Rough figures, taken from calculations and perturbed at random

{"formula": "4H-SiC", "case": "substitutional As on the Si sublattice next to a missing C atom", "xc": "approximate HSE06", "(+2/+1) level measured from the valence band maximum [eV]": 1.36}
{"formula": "monoclinic ZrO2", "case": "one Sc atom in place of a host Zr atom as a nearest neighbour of Mg on the Zr sublattice", "xc": "approximate HSE06", "remark": "the host may rearrange around Mg_Zr–Sc_Zr(0)", "thermodynamic 0/-1 level above the valence band [eV]": 1.24}
{"formula": "monoclinic HfO2", "case": "Ca on Hf's site next to Si on Hf's site", "xc": "approximate HSE06", "remark": "some electrons of Ca_Hf–Si_Hf(-3) may be the host's own", "E(-2/-3) − E_VBM [eV]": 5.64}
{"formula": "wurtzite AlN", "case": "beryllium replacing an aluminum atom", "xc": "approximate HSE06", "0/-1 charge-state transition energy above the VBM [eV]": 0.68}
{"formula": "silicon", "case": "nearest-neighbor pair of a Ni interstitial and a P atom occupying a Si site", "xc": "approximate HSE06", "ε(+1/0) above the valence band maximum [eV]": 0.97}
{"formula": "θ-Al2O3", "case": "nearest-neighbor pair of a missing Al atom and N at an O site", "xc": "approximate HSE06", "remark": "N_O–v_Al can rearrange into a lower defect", "ε(0/-2) − E_V [eV]": 2.57}
{"formula": "monoclinic Ga2O3", "case": "Ge atom occupying a Ga site beside substitutional C on the O sublattice", "xc": "approximate HSE06", "remark": "the host may rearrange around C_O–Ge_Ga(+7); C_O–Ge_Ga(+7) may not be converged; C_O–Ge_Ga(+5) may not be converged; the host may rearrange around C_O–Ge_Ga(+5)", "transition level above valence band (+7/+5) [eV]": 1.12}
{"formula": "HfZrO4", "sg": "Pc", "case": "Mg_Hf-W_Hf complex, an ordered alloy", "xc": "approximate HSE06", "remark": "some electrons of Mg_Hf–W_Hf(-5) may be the host's own; Mg_Hf–W_Hf(-5) may not be converged; some electrons of Mg_Hf–W_Hf(-6) may be the host's own; Mg_Hf–W_Hf(-6) may not be converged", "transition level above valence band (-5/-6) [eV]": 5.23}
{"formula": "zinc-blende GaAs", "case": "complex of substitutional As on the Ga site and a single Ga vacancy at nearest-neighbour separation", "xc": "approximate HSE06", "remark": "As_Ga–v_Ga can rearrange into a lower defect", "location of ε(0/-1) above the valence band edge [eV]": 0.67}
{"formula": "quartz-type GeO2", "case": "substitutional N on the O sublattice next to Y on the Ge site", "xc": "approximate HSE06", "remark": "N_O–Y_Ge can rearrange into a lower defect", "location of ε(-1/-2) above the valence band edge [eV]": 3.53}
{"formula": "wurtzite GaN", "case": "interstitial H atom with the Ga vacancy as its nearest neighbour", "xc": "approximate HSE06", "+1/0 charge-state transition energy above the VBM [eV]": 0.78}